Neither calculated nor measured, every value below is a machine-learned model's estimate of what the named method would find. Some random noise has been added.

Result for substitutional Bi at the buried interface of V3Si-covered Si(110) (remark: an idealized interface), ML-predicted DFT-r2SCAN level, minimum segregation energy (interface minus semiconductor interior, at the most favourable site): -1.5 eV.
We consider La at the Sn position paired with an O vacancy (La_Sn–V_O) in rutile SnO2 (#136), for which the ML-predicted DFT-HSE06 complex binding energy for neutral defects (positive = bound) is about 3.0 eV.
Entry for In(101) on B-terminated Mo2B(001) with 0.70 ML of Cr where the two meet (remark: not checked against measurements): ML-predicted DFT-r2SCAN film-substrate work of separation (including relaxation, with the impurity remaining on the surface where it is more stable) = 2.5 J m⁻².
With the ML-predicted r2SCAN+rVV10 functional, the relaxed work of separation (impurity left on the energetically preferred surface) for the Ag(001)/Mo2N(001) interface after the addition of 9.7 atoms/nm² of Si (remark: this method has passed no lab check, and failed one on pairs that react) works out to 1.8 J m⁻².
With ML-predicted DFT-HSE06, the binding energy of the complex for neutral defects (> 0 is attractive) for the Br-H pair (Br_O–H_O) in rutile titanium(IV) oxide (P4_2/mnm) is 1.42 eV.
In ML-predicted DFT-HSE06, the binding energy of the complex (energy released on pairing) for neutral defects associated with the F_{P}–Se_{P} pair in InP is 0.68 eV.
Note on the defect in diamond-cubic Ge made by adding interstitial B to a vacancy whose nearest neighbours include three Be: interstitial detachment energy (cost of moving the added interstitial far from the cluster, all species neutral) with ML-predicted DFT-HSE06 is 3.1 eV.
System: the (Ti_Ge–C_i) defect complex in germanium; functional: ML-predicted DFT-HSE06; binding energy (positive if they attract) (between neutral defects): about 2.8 eV.
The ML-predicted DFT-r2SCAN value of the relaxed film-substrate work of separation for BaWO4(001) coated with In(101), with S impurities at 3.7e14 cm⁻² at the boundary (remark: not checked against measurements) is 0.2 J m⁻².
ML-predicted DFT-r2SCAN puts the dopant segregation energy (best interface site relative to the semiconductor interior, negative if the interface is preferred) for one Co atom in an interstitial position at the buried interface of a-Sc0.9Al0.1O1.5-covered Si(001) (remark: an idealized interface; a learned potential made the glass) at -0.12 eV.
[ML-predicted r2SCAN+rVV10] The relaxed adhesion energy (work per area to split the interface, minimized over which surface keeps the impurity) for a film of In(101) on CeO2(111) with 6.7e14 B atoms per square centimetre at the interface (remark: this method failed a lab check: a work of adhesion's change between two substrates) is about 0.9 J m⁻².
For one B atom in an interstitial position located at the Si(001)/YZn boundary (remark: an idealized interface), we find the ML-predicted DFT-r2SCAN segregation energy to be -3.8 eV.
[ML-predicted DFT-HSE06] The binding energy (positive if they attract) (between neutral defects) for a pair made of interstitial vanadium and the oxygen self-interstitial in α-quartz GeO2 is about 5.44 eV.
With exchange and correlation described by ML-predicted DFT-HSE06, the binding energy Eb for neutral pair from neutral constituents (energy released on pairing) for Be on Si's site next to interstitial Au in zinc-blende SiGe (F-43m, an ordered alloy) is 1.5 eV.
The ML-predicted DFT-HSE06 binding energy (positive if they attract) (between neutral defects) for a chlorine interstitial defect complexed with a tin dopant on a tungsten site in 2H-WS2 (P63/mmc, hexagonal) is about 0.76 eV.
In ML-predicted DFT-HSE06, the total binding energy (fully separated minus clustered, neutral charge states throughout) associated with a cluster of two N and one Ge substituted next to a vacancy in diamond cubic elemental silicon is about 5.4 eV.
If you need the segregation energy (best interface site versus semiconductor bulk, negative values favour pile-up) for the C_i defect at the buried interface of a-SiO1.22N0.52-covered Si(001) (remark: an idealized interface; a learned potential made the glass), ML-predicted DFT-r2SCAN gives -0.9 eV.
Result for a vacancy decorated with one C and three Al on adjacent substitutional sites in α-Ge (remark: all defects neutral), ML-predicted DFT-HSE06 level, total vacancy-dopant binding energy: about 1.8 eV.
